{"formula": "(100)-oriented tetragonal B6Be13N2Si3 surface", "sg": "P-4m2", "xc": "ML-r2SCAN", "E_surf [J m⁻²]": 1.88}
{"formula": "(001)-oriented monoclinic CdCuS3Y surface", "sg": "P2_1/m", "xc": "ML-r2SCAN", "E_surf [J m⁻²]": 0.37}
{"formula": "(100)-oriented monoclinic Cl2HgI2Li2 surface", "sg": "P2_1/m", "xc": "ML-r2SCAN+rVV10", "E_surf [J m⁻²]": 0.17}
{"formula": "ZrIn2Si2", "sg": "I4/mmm", "case": "(110) surface", "xc": "ML-r2SCAN", "E_surf [J m⁻²]": 0.47}